Machine-learning estimates for possibly hypothetical materials.

[ML-r2SCAN with HSE06's shift] amorphous Ba39La33Zr19Ta9 oxide (remark: a learned potential made the glass; this method failed a lab check): predicted Tauc gap = 4.9 eV
[ML-r2SCAN with HSE06's shift] amorphous Al32Mn26B22Zr20 oxynitride with 14% N (remark: a learned potential made the glass; this method failed a lab check): predicted Tauc gap = 4.0 eV
[ML-r2SCAN with HSE06's shift] melt-quenched amorphous Si0.69Ba0.21B0.1O1.74 (remark: a learned potential made the glass; this method failed a lab check): predicted Tauc gap = 6.5 eV
[ML-r2SCAN with HSE06's shift] amorphous Si51B22P14Li13 oxide (remark: a learned potential made the glass; this method failed a lab check): predicted Tauc gap = 7.6 eV
[ML-r2SCAN with HSE06's shift] melt-quenched amorphous Al0.46Hf0.38Y0.11Si0.05OxNy (N/(N+O) = 0.5) (remark: a learned potential made the glass; this method failed a lab check): predicted Tauc gap = 3.8 eV
[ML-r2SCAN with HSE06's shift] melt-quenched amorphous Bi0.54Te0.46O1.73 (remark: a learned potential made the glass; this method failed a lab check): predicted Tauc gap = 3.5 eV
[ML-r2SCAN with HSE06's shift] melt-quenched amorphous Sn0.91La0.09OxNy (N/(N+O) = 0.6) (remark: a learned potential made the glass; this method failed a lab check): predicted Tauc gap = 1.7 eV
[ML-r2SCAN with HSE06's shift] melt-quenched amorphous Hf0.68Mg0.28Nb0.04OxNy (N/(N+O) = 0.2) (remark: a learned potential made the glass; this method failed a lab check): predicted Tauc gap = 3.8 eV